ML-DFT (r2SCAN) gives an amorphous SiO2/HfO2 stack with an oxide layer whose cations are 75% magnesium and 25% tellurium (remark: a learned potential made the glass; this method failed a lab check; the HfO2 is largely crystalline) a change in threshold voltage of -0.400 V.

ML-DFT (r2SCAN) predicts that amorphous SiO2/HfO2 with an oxide layer of 75% Li and 25% Sn (remark: a learned potential made the glass; this method failed a lab check; the HfO2 is largely crystalline) has a change in threshold voltage of -0.705 V.

ML-DFT (r2SCAN) gives an amorphous SiO2/HfO2 stack with an oxide layer whose cations are 75% boron and 25% sodium (remark: a learned potential made the glass; this method failed a lab check; the HfO2 is largely crystalline) a change in threshold voltage of -0.791 V.

ML-DFT (r2SCAN) predicts that an amorphous SiO2/HfO2 stack with an oxide layer whose cations are 75% sodium and 25% gallium (remark: a learned potential made the glass; this method failed a lab check; the HfO2 is largely crystalline) has a change in threshold voltage of -1.212 V.

ML-DFT (r2SCAN) gives an amorphous SiO2/HfO2 stack with an oxide layer whose cations are 75% germanium and 25% promethium (remark: a learned potential made the glass; this method failed a lab check; the HfO2 is largely crystalline) a change in threshold voltage of -0.183 V.

ML-DFT (r2SCAN) predicts that an amorphous SiO2/HfO2 stack with an oxide layer whose cations are 50% lithium and 50% uranium (remark: a learned potential made the glass; this method failed a lab check; the HfO2 is largely crystalline) has a change in threshold voltage of -0.594 V.

ML-DFT (r2SCAN) predicts that an amorphous SiO2/HfO2 stack with an oxide layer whose cations are 75% niobium and 25% tellurium (remark: a learned potential made the glass; this method failed a lab check; the HfO2 is largely crystalline) has a change in threshold voltage of -0.476 V.

ML-DFT (r2SCAN) predicts that amorphous SiO2/HfO2 with an oxide layer of 50% Be and 50% Ta (remark: a learned potential made the glass; this method failed a lab check; the HfO2 is largely crystalline) has a change in threshold voltage of 0.017 V.